Surrogate-model predictions

Task: estimate the surrogate hybrid DFT (HSE06) result for the (K_Zr–Mg_Hf) defect complex in HfZrO4 (Pc) (modeled as an ordered alloy) (remark: shallow levels aren't counted).
Answer: transition level below conduction band (-1/-2) 4.02 eV

Q: What does ML-hybrid DFT (HSE06) give for the (Li_Mg–Zr_Mg) defect complex in rocksalt MgO (remark: shallow levels aren't counted)?
A: The transition level below conduction band (0/-1) is 0.55 eV.

Q: What does ML-predicted hybrid DFT (HSE06) give for the (C_Al–P_O) defect complex in sapphire (Al2O3) (remark: shallow levels aren't counted)?
A: The transition level below conduction band (-3/-4) is 0.89 eV.

Q: What does ML-hybrid DFT (HSE06) give for the (Br_O–S_O) defect complex in ferroelectric orthorhombic HfO2 (remark: shallow levels aren't counted)?
A: The transition level below conduction band (-1/-2) is 0.22 eV.

Task: estimate the ML-predicted hybrid DFT (HSE06) result for interstitial Co next to interstitial Li in diamond cubic Si (Fd-3m) (remark: shallow levels aren't counted).
Answer: transition level below conduction band (+1/0) 0.14 eV

Task: estimate the ML-estimated hybrid DFT (HSE06) result for the (Zr_Be–H_i) defect complex in wurtzite BeO (remark: shallow levels aren't counted).
Answer: transition level below conduction band (+3/+1) 6.53 eV

Q: What does ML-predicted hybrid DFT (HSE06) give for C on Zr's site next to Cl on O's site in monoclinic ZrO2 (P21/c) (remark: shallow levels aren't counted)?
A: The transition level below conduction band (-3/-4) is 0.12 eV.

Task: estimate the surrogate hybrid DFT (HSE06) result for the (Cu_C–Si_C) defect complex in C (Fd-3m) (remark: shallow levels aren't counted).
Answer: transition level below conduction band (+1/0) 4.41 eV

Task: estimate the ML-predicted hybrid DFT (HSE06) result for W on Ca's site next to a vacancy of F in CaF2 (Fm-3m) (remark: shallow levels aren't counted).
Answer: transition level below conduction band (+2/+1) 3.41 eV

Q: What does estimated hybrid DFT (HSE06) give for the (Mg_Zn–Sb_Zn) defect complex in InGaZnO4 (P2/m) (modeled as an ordered alloy) (remark: shallow levels aren't counted)?
A: The transition level below conduction band (+3/+2) is 0.94 eV.

Task: estimate the ML-hybrid DFT (HSE06) result for B on Al's site next to interstitial N in rhombohedral LaAlO3 (R-3c) (remark: shallow levels aren't counted).
Answer: transition level below conduction band (+1/0) 2.9 eV

Task: estimate the surrogate hybrid DFT (HSE06) result for N on O's site next to interstitial F in tetragonal SrTiO3 (I4/mcm) (remark: shallow levels aren't counted).
Answer: transition level below conduction band (+2/+1) 1.75 eV